Calculated results with some random noise added

* α-quartz SiO2, first-neighbour pair formed by the S-on-O substitution and one Mg atom in place of a host Si atom: approximate HSE06 pair binding energy (Mg_Si(-1) + S_O(0) → Mg_Si–S_O(-1)) 1.94 eV
* wurtzite GaN, Mn_Ga substitution paired with tin replacing a gallium atom: approximate HSE06 transition level above valence band (+2/+1) -0.01 eV
* 4H-SiC, nearest-neighbor pair of a F_C substitution and a C atom occupying a Si site: approximate HSE06 transition level above valence band (+3/+2) 1 eV
* wurtzite AlN, O occupying one N site immediately neighbouring the V_Al defect: approximate HSE06 (remark: v_Al can rearrange into a lower defect) stabilization energy of the pair in O_N(+1) + v_Al(-1) → O_N–v_Al(0) 2.27 eV
* rhombohedral LaAlO3 (R-3c), Mg_Al-V_O pair: approximate HSE06 location of ε(+2/+1) above the valence band edge -0.42 eV
* β-Ga2O3, single Zr atom replacing Ga directly beside Li substituting for Ga: approximate HSE06 energy gain upon Li_Ga(-2) + Zr_Ga(+1) → Li_Ga–Zr_Ga(-1) 1.26 eV
* GaAs (F-43m), 0 state of Mo on interstitial sites, zinc-blende: approximate r2SCAN (remark: If the spin changes on the way, to 4 unpaired electrons, the barrier in r2SCAN could be as low as 1.26 eV; If the spin changes on the way, to 4 unpaired electrons, the barrier in HSE06 could be as low as 1.27 eV; If the spin changes on the way, to 2 unpaired electrons, the barrier in r2SCAN in the smaller cell could be as low as 1.69 eV) rate-limiting migration barrier (in all three dimensions) 2.06 eV
* Hf0.5Zr0.5O2 in hafnia's polar orthorhombic form, with Hf and Zr in alternate (001) planes, one Mg atom in place of a host Hf atom adjacent to Mg at a site normally held by Hf: approximate HSE06 (remark: the host may rearrange around Mg_Hf–Mg_Hf(0); the host may rearrange around Mg_Hf(0)) energy released by the reaction Mg_Hf(0) + Mg_Hf(0) → Mg_Hf–Mg_Hf(0) 1.95 eV
* HfO2 (P21/c), migration of interstitial F, monoclinic, charge -1: approximate r2SCAN diffusion barrier (within the (1 0 0) plane) 1.45 eV
* bixbyite In2O3, Mo occupying one In site directly beside the N-on-O substitution: approximate HSE06 (remark: the host may rearrange around Mo_In–N_O(+7); Mo_In–N_O(+7) may not be converged) energy lowering upon pairing, Mo_In(+3) + N_O(+4) → Mo_In–N_O(+7) -3.25 eV
* α-Al2O3, Mg_Al-N_O complex: approximate HSE06 (remark: Mg_Al–N_O(+4) can rearrange into a lower defect; Mg_Al–N_O(+4) may not be converged) +4/+3 thermodynamic level (from VBM) -0.13 eV
* β-Si3N4, C_Si substitutional defect immediately neighbouring a single Si vacancy: approximate HSE06 (remark: C_Si–v_Si(-4) may not be converged; C_Si–v_Si can rearrange into a lower defect; v_Si(-4) may not be converged; v_Si can rearrange into a lower defect) defect-pair binding energy for C_Si(0) + v_Si(-4) → C_Si–v_Si(-4) 1 eV
* rutile SnO2 (P42/mnm), Ga_Sn-Ga_Sn pair: approximate HSE06 binding energy (positive if they attract) (between neutral defects) 0.5 eV
* orthorhombic Si2N2O, Al_Si-H_i complex: approximate HSE06 binding energy of the pair in charge state 0 1 eV
* crystalline InGaZnO4, with Ga and Zn ordered in rows, one Li atom in place of a host Zn atom adjacent to Li at a site normally held by Zn: approximate HSE06 binding energy (Fermi level at the conduction band's bottom) -0.68 eV
* silicon, Au on Si's site next to S on Si's site: approximate HSE06 reaction energy gain for Au_Si(0) + S_Si(+1) → Au_Si–S_Si(+1) 2.11 eV
* baddeleyite (ZrO2), complex of the Sr_Zr substitutional defect and the N-on-O substitution at nearest-neighbour separation: approximate HSE06 (remark: N_O–Sr_Zr(0) has rearranged away from the named sites; the host may rearrange around N_O–Sr_Zr(0)) transition level above valence band (0/-1) 2.26 eV
* 2H-MoS2, nearest-neighbor pair of F at a S site and Cl at a S site: approximate HSE06 (remark: Cl_S–F_S(+2) has its parts in two layers) ε(+2/+1) referenced to the valence band edge 0.14 eV
* germanium, Ge vacancy beside a V_Ge vacancy: approximate HSE06 (remark: v_Ge–v_Ge(0) may not be converged) binding energy (positive if they attract) (Fermi level at the valence band's top) 2.03 eV
* GaP, Be_Ga-V_Ga pair in the -4 charge state, zinc-blende: approximate HSE06 (remark: The guest and the vacancy have formal charges of one sign, so they may repel, and be kept together only by the definition) hopping barrier for long-range diffusion (in all three dimensions) 1.8 eV
* wurtzite ZnO, substitutional N on the O sublattice paired with N replacing an O atom: approximate HSE06 binding energy (positive if they attract) (N_O(-1) + N_O(0) → N_O–N_O(-1)) 0.34 eV
* bixbyite Y2O3, P_i with charge -1: approximate r2SCAN migration barrier (in all three dimensions) 0.8 eV
* bixbyite Sc2O3, Mg at a site normally held by Sc and the V_Sc defect on neighbouring sites: approximate HSE06 (remark: the host may rearrange around v_Sc(+1)) energy gain upon Mg_Sc(-1) + v_Sc(+1) → Mg_Sc–v_Sc(0) 1.12 eV
* wurtzite BeO, nearest-neighbor pair of F on the O site and a F_O substitution: approximate HSE06 thermodynamic 0/-2 level above the valence band 7.93 eV